# Properties predicted by machine learning (not first-principles results)

Task: estimate the ML-r2SCAN+D3 result for melt-quenched amorphous Ge<sub>44</sub>Sb<sub>10</sub>Te<sub>46</sub> (at.%) (remark: a learned potential made the glass).
Answer: estimated energy gap excluding band tails 1.0 eV

Q: What does ML-HSE06 give for melt-quenched amorphous Si<sub>6</sub>As<sub>10</sub>Sb<sub>14</sub>Te<sub>65</sub>Se<sub>5</sub> (at.%) (remark: a learned potential made the glass)?
A: The estimated energy gap excluding band tails is 1.3 eV.

Task: estimate the ML-HSE06 result for melt-quenched amorphous Si<sub>0.77</sub>Ti<sub>0.23</sub>O<sub>1.43</sub>N<sub>0.38</sub> (remark: a learned potential made the glass).
Answer: estimated electronic band gap taking tail states into account 3.2 eV

Task: estimate the ML-HSE06 result for melt-quenched amorphous Ge<sub>10</sub>Sb<sub>21</sub>S<sub>69</sub> (at.%) (remark: a learned potential made the glass).
Answer: estimated energy gap excluding band tails 2.5 eV

Q: What does ML-HSE06 give for melt-quenched amorphous (SiO<sub>2</sub>)<sub>0.684</sub>(Ta<sub>2</sub>O<sub>5</sub>)<sub>0.204</sub>(Y<sub>2</sub>O<sub>3</sub>)<sub>0.112</sub> (remark: a learned potential made the glass)?
A: The estimated electronic band gap taking tail states into account is 5.2 eV.

Q: What does ML-HSE06 give for melt-quenched amorphous Ge<sub>77</sub>Si<sub>11</sub>Te<sub>12</sub> (at.%) (remark: a learned potential made the glass)?
A: The estimated energy gap excluding band tails is 1.5 eV.

Task: estimate the ML-HSE06 result for melt-quenched amorphous Ga<sub>11</sub>Ge<sub>26</sub>Si<sub>30</sub>Te<sub>26</sub>Se<sub>7</sub> (at.%) (remark: a learned potential made the glass).
Answer: estimated energy gap excluding band tails 1.6 eV

Q: What does ML-r2SCAN give for amorphous Sb51Mg40Ti9 oxide (remark: a learned potential made the glass)?
A: The estimated electronic band gap taking tail states into account is 2.9 eV.

Task: estimate the ML-r2SCAN result for amorphous Al54As46 oxynitride with 24% N (remark: a learned potential made the glass).
Answer: estimated electronic band gap taking tail states into account 2.9 eV

Q: What does ML-HSE06 give for melt-quenched amorphous As<sub>50</sub>Se<sub>15</sub>S<sub>35</sub> (at.%) (remark: a learned potential made the glass)?
A: The estimated energy gap excluding band tails is 2.3 eV.

Q: What does ML-HSE06 give for melt-quenched amorphous (SiO<sub>2</sub>)<sub>0.726</sub>(La<sub>2</sub>O<sub>3</sub>)<sub>0.274</sub> (remark: a learned potential made the glass)?
A: The estimated electronic band gap taking tail states into account is 5.8 eV.

Q: What does ML-r2SCAN+D3 give for melt-quenched amorphous Ge<sub>21</sub>Sb<sub>20</sub>Se<sub>16</sub>S<sub>43</sub> (at.%) (remark: a learned potential made the glass)?
A: The estimated energy gap excluding band tails is 1.9 eV.

Q: What does ML-HSE06 give for melt-quenched amorphous Al<sub>0.55</sub>Si<sub>0.45</sub>O<sub>1.409</sub>N<sub>0.211</sub> (remark: a learned potential made the glass)?
A: The estimated electronic band gap taking tail states into account is 4.7 eV.

Q: What does ML-HSE06 give for melt-quenched amorphous Si<sub>14</sub>As<sub>23</sub>Se<sub>63</sub> (at.%) (remark: a learned potential made the glass)?
A: The estimated energy gap excluding band tails is 2.5 eV.

Task: estimate the ML-HSE06 result for amorphous Sb10La9Se81 (remark: a learned potential made the glass).
Answer: estimated energy gap excluding band tails 1.8 eV

Q: What does ML-r2SCAN+D3 give for amorphous Mg33Ge6Se61 (remark: a learned potential made the glass)?
A: The estimated energy gap excluding band tails is 2.2 eV.

Task: estimate the ML-HSE06 result for melt-quenched amorphous (Al<sub>2</sub>O<sub>3</sub>)<sub>0.333</sub>(SiO<sub>2</sub>)<sub>0.519</sub>(Ta<sub>2</sub>O<sub>5</sub>)<sub>0.111</sub>(La<sub>2</sub>O<sub>3</sub>)<sub>0.037</sub> (remark: a learned potential made the glass).
Answer: estimated electronic band gap taking tail states into account 5.2 eV

Task: estimate the ML-r2SCAN+D3 result for amorphous As15Te68Se17 (remark: a learned potential made the glass).
Answer: estimated energy gap excluding band tails 1.0 eV

Q: What does ML-r2SCAN give for melt-quenched amorphous Si<sub>0.35</sub>Mg<sub>0.29</sub>Ta<sub>0.24</sub>Al<sub>0.12</sub>O<sub>1.018</sub>N<sub>0.501</sub> (remark: a learned potential made the glass)?
A: The estimated electronic band gap taking tail states into account is 2.9 eV.

Task: estimate the ML-HSE06 result for amorphous Sb51Ti27Y22 oxide (remark: a learned potential made the glass).
Answer: estimated electronic band gap taking tail states into account 4.1 eV

Task: estimate the ML-r2SCAN result for amorphous Ta54Y37Sb9 oxide (remark: a learned potential made the glass).
Answer: estimated electronic band gap taking tail states into account 3.8 eV

Q: What does ML-r2SCAN+D3 give for melt-quenched amorphous Ga<sub>14</sub>Ge<sub>37</sub>Sb<sub>6</sub>S<sub>43</sub> (at.%) (remark: a learned potential made the glass)?
A: The estimated energy gap excluding band tails is 1.5 eV.

Task: estimate the ML-HSE06 result for melt-quenched amorphous (SiO<sub>2</sub>)<sub>0.764</sub>(Al<sub>2</sub>O<sub>3</sub>)<sub>0.124</sub>(TiO<sub>2</sub>)<sub>0.112</sub> (remark: a learned potential made the glass).
Answer: estimated electronic band gap taking tail states into account 4.6 eV

Task: estimate the ML-HSE06 result for melt-quenched amorphous Ga<sub>12</sub>Ge<sub>39</sub>Te<sub>49</sub> (at.%) (remark: a learned potential made the glass).
Answer: estimated energy gap excluding band tails 1.4 eV

Q: What does ML-r2SCAN+D3 give for melt-quenched amorphous Sb<sub>27</sub>Se<sub>62</sub>S<sub>11</sub> (at.%) (remark: a learned potential made the glass)?
A: The estimated energy gap excluding band tails is 1.2 eV.

Task: estimate the ML-r2SCAN result for amorphous Si89Sc11 oxynitride with 8% N (remark: a learned potential made the glass).
Answer: estimated electronic band gap taking tail states into account 3.9 eV

Q: What does ML-HSE06 give for melt-quenched amorphous Sn<sub>46</sub>Te<sub>54</sub> (at.%) (remark: a learned potential made the glass)?
A: The estimated energy gap excluding band tails is 1.3 eV.

Task: estimate the ML-HSE06 result for melt-quenched amorphous Ga<sub>10</sub>Si<sub>8</sub>Te<sub>55</sub>S<sub>27</sub> (at.%) (remark: a learned potential made the glass).
Answer: estimated energy gap excluding band tails 1.5 eV

Task: estimate the ML-HSE06 result for melt-quenched amorphous Y<sub>0.43</sub>Ge<sub>0.39</sub>Mg<sub>0.18</sub>O<sub>0.888</sub>N<sub>0.478</sub> (remark: a learned potential made the glass).
Answer: estimated electronic band gap taking tail states into account 3.7 eV

Q: What does ML-r2SCAN give for melt-quenched amorphous (SrO)<sub>0.59</sub>(Al<sub>2</sub>O<sub>3</sub>)<sub>0.205</sub>(SiO<sub>2</sub>)<sub>0.205</sub> (remark: a learned potential made the glass)?
A: The estimated electronic band gap taking tail states into account is 3.9 eV.

Q: What does ML-r2SCAN give for melt-quenched amorphous (SiO<sub>2</sub>)<sub>0.936</sub>(Y<sub>2</sub>O<sub>3</sub>)<sub>0.032</sub>(La<sub>2</sub>O<sub>3</sub>)<sub>0.032</sub> (remark: a learned potential made the glass)?
A: The estimated electronic band gap taking tail states into account is 4.8 eV.

Q: What does ML-r2SCAN give for melt-quenched amorphous (SiO<sub>2</sub>)<sub>0.895</sub>(Ta<sub>2</sub>O<sub>5</sub>)<sub>0.072</sub>(Al<sub>2</sub>O<sub>3</sub>)<sub>0.033</sub> (remark: a learned potential made the glass)?
A: The estimated electronic band gap taking tail states into account is 4.1 eV.